Estimates, from a fitted model

For each compound: ML-estimated band gap E_g [eV]; ML-estimated average atomic volume [Å³]
Fe₀.₆Ga₀.₄Br₁.₀₂ 2.3 24.7
Ba₉BN₇ 1.3 24.2
BiOsSe 0.29 20.9
CdSnAsP [Cc] 0.70 26.3
Rb₂SnBr₅.₄₉I₀.₅₁ 2.3 35.3
NaIn₂GaTe₂S₃ 2.2 27.7
B₂SO₂ 5.2 16.53
Na2Ga2GeSe6 [Cc] 2.6 26.4
Li₂SeMoO₆ 4.1 12.67
Ca₄Sc₀.₃Ga₅.₇O₁₂S 4.3 15.52
F3O 4.8 14.53
RbPbI₂.₄₁Br₀.₅₉ 2.1 42.0
CsTlZrSe3 [Cmcm] 1.3 31.7
O0.04S0.96 [R-3] 2.6 25.6
ScTlAs₂ 0.31 23.4
MgTeO2 2.4 15.09